amorphous Sc44Si41Al10Ti5 oxide by ML-DFT-HSE06 (remark: a learned potential made the glass) → estimated gap with tail states 5.0 eV
melt-quenched amorphous tantalum silicon aluminum oxide (Si/(Ta+Si+Al) = 0.39, Al/(Ta+Si+Al) = 0.05) by ML-DFT-r2SCAN (remark: a learned potential made the glass) → estimated gap with tail states 3.8 eV
melt-quenched amorphous Se-Sb-Ge-Si (18 at.% Sb, 6 at.% Ge and 4 at.% Si, balance Se) by ML-r²SCAN+D3 (remark: a learned potential made the glass) → estimated band gap excluding tail states 1.4 eV
amorphous As45Si7Te48 by ML-DFT-HSE06 (remark: a learned potential made the glass) → estimated band gap excluding tail states 1.5 eV
melt-quenched amorphous Te-Ge-Si-Ga (8 at.% Ge, 6 at.% Si and 2 at.% Ga, balance Te) by ML-DFT-HSE06 (remark: a learned potential made the glass) → estimated band gap excluding tail states 1.3 eV
melt-quenched amorphous AlSiLaON (23.4 at.% Al, 16.4 at.% Si, 1.2 at.% La, 37.1 at.% O and 21.8 at.% N) by ML-DFT-HSE06 (remark: a learned potential made the glass) → estimated gap with tail states 4.2 eV
melt-quenched amorphous SiMgON (34.5 at.% Si, 1.1 at.% Mg, 53.5 at.% O and 11 at.% N) by ML-DFT-r2SCAN (remark: a learned potential made the glass) → estimated gap with tail states 4.0 eV
melt-quenched amorphous SiMgScON (29.9 at.% Si, 6.1 at.% Mg, 1.9 at.% Sc, 49.1 at.% O and 13.1 at.% N) by ML-DFT-HSE06 (remark: a learned potential made the glass) → estimated gap with tail states 4.6 eV
melt-quenched amorphous silicon magnesium lanthanum oxide (Mg/(Si+Mg+La) = 0.26, La/(Si+Mg+La) = 0.18) by ML-DFT-HSE06 (remark: a learned potential made the glass) → estimated gap with tail states 5.7 eV
melt-quenched amorphous Se-Sb-Si-Ga (23 at.% Sb, 10 at.% Si and 9 at.% Ga, balance Se) by ML-r²SCAN+D3 (remark: a learned potential made the glass) → estimated band gap excluding tail states 1.7 eV
amorphous As oxynitride with 10% N by ML-DFT-HSE06 (remark: a learned potential made the glass) → estimated gap with tail states 3.7 eV
melt-quenched amorphous Te-Se-Ge-Sb (33 at.% Se, 26 at.% Ge and 7 at.% Sb, balance Te) by ML-DFT-HSE06 (remark: a learned potential made the glass) → estimated band gap excluding tail states 1.6 eV
melt-quenched amorphous Se-Sb-S (16 at.% Sb and 16 at.% S, balance Se) by ML-r²SCAN+D3 (remark: a learned potential made the glass) → estimated band gap excluding tail states 1.3 eV
amorphous Si14Ga9S77 by ML-DFT-HSE06 (remark: a learned potential made the glass) → estimated band gap excluding tail states 2.9 eV
melt-quenched amorphous As-Te-S-Ga (31 at.% Te, 22 at.% S and 16 at.% Ga, balance As) by ML-r²SCAN+D3 (remark: a learned potential made the glass) → estimated band gap excluding tail states 1.2 eV
amorphous As37Sb63 by ML-r²SCAN+D3 (remark: a learned potential made the glass) → estimated band gap excluding tail states 1.1 eV
melt-quenched amorphous aluminum lanthanum silicon yttrium oxide (La/(Al+La+Si+Y) = 0.28, Si/(Al+La+Si+Y) = 0.27, Y/(Al+La+Si+Y) = 0.12) by ML-DFT-HSE06 (remark: a learned potential made the glass) → estimated gap with tail states 5.6 eV
amorphous As31Sb3Se61S5 by ML-DFT-HSE06 (remark: a learned potential made the glass) → estimated band gap excluding tail states 2.1 eV
melt-quenched amorphous S-Ge-Si (25 at.% Ge and 15 at.% Si, balance S) by ML-DFT-HSE06 (remark: a learned potential made the glass) → estimated band gap excluding tail states 2.9 eV
amorphous Al62Si29Ti9 oxide by ML-DFT-HSE06 (remark: a learned potential made the glass) → estimated gap with tail states 4.5 eV
melt-quenched amorphous yttrium silicon aluminum oxide (Si/(Y+Si+Al) = 0.33, Al/(Y+Si+Al) = 0.32) by ML-DFT-r2SCAN (remark: a learned potential made the glass) → estimated gap with tail states 4.5 eV
melt-quenched amorphous silicon tantalum lanthanum oxide (Ta/(Si+Ta+La) = 0.3, La/(Si+Ta+La) = 0.23) by ML-DFT-HSE06 (remark: a learned potential made the glass) → estimated gap with tail states 5.3 eV
melt-quenched amorphous S-Ge (34 at.% Ge, balance S) by ML-r²SCAN+D3 (remark: a learned potential made the glass) → estimated band gap excluding tail states 2.3 eV
melt-quenched amorphous S-Se-Sb (32 at.% Se and 26 at.% Sb, balance S) by ML-DFT-HSE06 (remark: a learned potential made the glass) → estimated band gap excluding tail states 1.7 eV